Estimates, from a fitted model

ML-estimated volume per atom [Å³/atom]:
Er1 Rb2 S8 Sc1 Se2, 25.5
Ba2 Bi1 Ca2 O1 P1, 28.5
Au1 K1 O8 Se2 (space group C2/m), 15.00
Cd1 Ho1, 25.3
C8 Cl7 Cu1 O2 S1 (space group Pc), 19.41
Ni1 O13 Se6, 13.85
H12 O1 S2 Si23, 17.21
Br3 H9 Mn1 O2 S2, 15.10
H6 Ir1 Li2 O6, 8.10
Nd1 Ni1 Sb1, 22.1
Ge3 Mg3 O12 V2, 10.65
Br1 Fe1 O1, 18.41
CaZnAsF, 17.76
Al1.92Si0.08Cu, 14.71
Br5 Li1 Lu2, 26.9
K2TaCuS4, 26.5
Al4Rh5, 13.65
Fe2CoSiO6, 10.52
ordered Ba0.5Sr0.5PHO4, 12.45
Ca2 Cu5 O19 Ru6, 10.26
Cl9 Na2 O2 Sm4, 22.5
Gd2 Se7 Ti2, 23.0
As2Cr4GdPSb2, 18.40
C1 Li3 Mg1 O7 P1, 9.96